Machine-learning estimates, not calculations

Task: estimate the ML-predicted r²SCAN+rVV10 result for hexagonal CuS(0001) deposited on tetragonal Mo₃B₂(100).
Answer: ideal work of separation 4.3 J/m^2

Q: What does ML-predicted r²SCAN+rVV10 give for tetragonal ZnGa₂Te₄(100) deposited on orthorhombic SrSnO₃(010)?
A: The ideal work of separation is 0.4 J/m^2.

Task: estimate the ML-predicted r²SCAN+rVV10 result for Ru(0001) on ZrO2(210) (polar orthorhombic hafnia structure) (remark: this method failed a lab check: a work of adhesion's change between two substrates).
Answer: ideal work of separation 1.4 J/m^2

Q: What does ML-predicted r²SCAN+rVV10 give for hexagonal NdGa₂(101̄1) deposited on monoclinic Pd₇Se₂(101̄)?
A: The ideal work of separation is 3 J/m^2.

Task: estimate the ML-predicted r²SCAN+rVV10 result for rhombohedral Ti₅Al₂C₃(0001) deposited on cubic Li₂S(110) (remark: this method failed a lab check: work of separation).
Answer: ideal work of separation 1.5 J/m^2

Q: What does ML-predicted r²SCAN+rVV10 give for fcc Pt(100) deposited on hexagonal AlN(101̄0) (remark: this method failed a lab check: work of separation)?
A: The ideal work of separation is 2.7 J/m^2.

Q: What does ML-predicted r²SCAN+rVV10 give for fcc Cu(110) deposited on cubic CsPbF₃(100) (remark: this method failed a lab check: work of separation)?
A: The ideal work of separation is 0.7 J/m^2.

Q: What does ML-predicted r²SCAN+rVV10 give for hexagonal Cd(101̄0) deposited on hexagonal CdS(101̄0) (remark: this method failed a lab check: work of separation)?
A: The ideal work of separation is 0.6 J/m^2.